| formula | space group | method | elastic modulus c$_{12}$ [GPa] |
|---|---|---|---|
| OsRh2Pt | P4/mmm | ML-r2SCAN meta-GGA | 180 |
| monoclinic In$_2$Al$_3$O$_8$ | C2/m | ML-r2SCAN+U | 123 |